Surrogate-model predictions

bulk 2H-MoS2, C occupying one S site with the Cu interstitial as its nearest neighbour by ML-HSE06 → fixed-charge binding energy (q = 0) 1.28 eV
wurtzite ZnO (P63mc), 1NN complex of Ga occupying one Zn site with a single Mg atom replacing Zn by estimated HSE06 → binding energy for E_F pinned at the valence band's top -0.02 eV
ZrO2, Se(O) diffusing via V(O) carrying total charge 0, monoclinic by ML-r2SCAN → migration enthalpy 2.84 eV
GaN (P63mc), interstitial Mo atoms with charge 0, wurtzite by ML-estimated r2SCAN → hopping barrier for long-range diffusion 1.78 eV
ferroelectric orthorhombic HfO2, 1NN complex of the S_O substitutional defect with the Cr_i defect by ML-predicted HSE06 (remark: shallow levels aren't counted) → energy of the -1/-2 transition above the valence band top 5.31 eV
SiC, Ta_C + V_C complex in charge state +1, 4H by estimated HSE06 → migration energy 5.65 eV
sapphire (Al2O3), Si substituting for Al in the first coordination shell of the Be_i defect by ML-predicted HSE06 (remark: shallow levels aren't counted) → transition level for +1/-1 relative to the VBM 6.57 eV
β-Ga2O3, V_O-Ga_i pair by surrogate HSE06 (remark: shallow levels aren't counted) → transition level above valence band (+3/+1) 3.56 eV
2H-WSe2 (P63/mmc), Re_W-Mn_i complex by ML-estimated HSE06 → association energy for Re_W(0) + Mn_i(+1) → Re_W–Mn_i(+1) 0.69 eV
α-quartz SiO2, nearest-neighbour configuration of a single O interstitial and one Be atom in an interstitial position by ML-estimated HSE06 (remark: shallow levels aren't counted) → transition level below conduction band (+2/+1) 6.64 eV
wurtzite AlN (P63mc), 1NN complex of one W atom in place of a host Al atom with one Zr atom in place of a host Al atom by estimated HSE06 → binding energy in the neutral charge state 1.09 eV
tetragonal SrTiO3, Fe substituting for Ti and the Cr_i defect on neighbouring sites by ML-estimated HSE06 (remark: shallow levels aren't counted) → energy of the +3/+2 transition above the valence band top 0.67 eV
InGaZnO4 (P2/m), N interstitial and Al on the Ga sublattice side by side, an ordered alloy by estimated HSE06 (remark: shallow levels aren't counted) → transition level below conduction band (+1/0) 1.27 eV
HfZrO4 (Pc), F substituting for O paired with Fe replacing a Zr atom, an ordered alloy by ML-HSE06 → stabilization energy of the pair in F_O(+1) + Fe_Zr(+1) → F_O–Fe_Zr(+2) -0.05 eV
c-Si, extra, interstitial silicon atom beside an extra, interstitial copper atom by surrogate HSE06 (remark: shallow levels aren't counted) → location of ε(+1/0) above the valence band edge 0.46 eV
rutile SnO2, Cu-on-Sn substitution paired with the Mg_Sn substitutional defect at nearest-neighbour distance by ML-predicted HSE06 (remark: shallow levels aren't counted) → -1/-2 charge-state transition energy above the VBM 1.61 eV
cubic BN, single Nb atom replacing B next to one F atom in place of a host N atom by surrogate HSE06 → binding energy for F_N(+2) + Nb_B(+1) → F_N–Nb_B(+3) -0.42 eV
CuAu-I ordered InGaAs2 (P-4m2), silicon at an indium site beside substitutional niobium on the indium sublattice, an ordered alloy by estimated HSE06 → energy gain upon Nb_In(+2) + Si_In(+1) → Nb_In–Si_In(+3) -0.51 eV
bixbyite In2O3, Zr at a site normally held by In and Ca on the In sublattice side by side by ML-estimated HSE06 → neutral complex dissociation energy 2.53 eV
α-quartz GeO2 (P3121), Cl_O-F_i complex by ML-HSE06 → reaction energy gain for Cl_O(+1) + F_i(+1) → Cl_O–F_i(+2) -0.18 eV
zinc-blende GaAs, C substituting As and migrating via a As vacancy in charge state -2 by estimated r2SCAN → migration barrier 2.37 eV
rhombohedral LaAlO3 (R-3c), As_Al substitution next to Nb in place of one La atom by ML-estimated HSE06 → binding energy with pair and constituents neutral 0.44 eV
zinc-blende CdTe, Br on the Te site next to a Co_i interstitial by ML-predicted HSE06 → binding energy at E_F = mid-gap -0.2 eV
A-type La2O3, Cl on O's site next to Si on La's site by ML-predicted HSE06 (remark: shallow levels aren't counted) → energy of the 0/-2 transition above the valence band top 4.95 eV